Machine-learning estimates for materials that may not exist (not calculations)

| Formula | Space group | System | Method | Remark | Result |
|---|---|---|---|---|---|
| HfSbVO6 | No. 102 | - | ML-r²SCAN+U | - | modulus of rigidity 98 GPa |
| a-Si0.89Mg0.11O1.45N0.3 | - | - | ML-r²SCAN | a learned potential made the glass | ΔE_f -2.5 eV per atom |
| Sn3Ni9CoTaY6 | No. 5 | - | ML-r²SCAN | - | bulk modulus K 113 GPa |
| BiZn2AsSe2 | No. 156 | - | ML-r²SCAN+rVV10 | - | formation enthalpy -0.5 eV per atom |
| K0.5Na0.5Ta0.5Sb0.5O3/CaSnO3 heterostructure, coherently strained to (001)-oriented BaTiO3 | - | - | an ML model of a dielectric-dependent hybrid+SOC | this method failed a lab check | barrier height for holes going from K0.5Na0.5Ta0.5Sb0.5O3 to CaSnO3 0.2 eV |
| crystalline TiMg on amorphous Al2O3 | - | - | ML-r²SCAN | a learned potential made the glass | ideal work of separation with unrelaxed surfaces 3.0 J m⁻² |
| Ta11CoN12 | No. 155 | - | ML-PBEsol | - | estimated bandgap energy 0.0 eV |
| a-In37As10Te42S11 (at.%) | - | - | ML-r²SCAN+rVV10 | a learned potential made the glass | E-modulus 29 GPa |
| Au11MnZr2Sr10 | No. 71 | - | ML-r²SCAN | - | intraband plasma frequency 2.9 eV |
| InHf(041) | No. 63 | - | ML-r²SCAN | - | E_surf 1.2 J m⁻² |
| TiN(100) with an InPO4(011) overlayer, coincidence cell 2 | - | - | ML-r²SCAN+rVV10 | this method failed a lab check | work of separation per unit area 1.4 J m⁻² |
| MgAl2Se4(0001) grown on Y3Al5O12(100) | - | - | ML-r²SCAN+rVV10 with HSE06 band edges | - | barrier height for holes going from MgAl2Se4 to Y3Al5O12 2.2 eV |
| Pb(111) in contact with YB2(10−11) (aluminium diboride type) | - | - | ML-r²SCAN+rVV10 | this method failed a lab check | interface separation energy 1.5 J m⁻² |
| a-(TiO2)0.71(Nb2O5)0.29 | - | - | ML-r²SCAN | a learned potential made the glass | low-frequency dielectric constant 28 |
| TaIr3(100) with a rhombohedral MoS2(0001) overlayer, coincidence cell 3 | - | - | ML-r²SCAN+rVV10 | this method failed a lab check | work of separation per unit area 2.0 J m⁻² |
| BaMg2As2 | P-3m1 | Co on Mg's site | ML-HSE06 | further charges may be stable | (0/−1) charge transition level above the VBM 1.2 eV |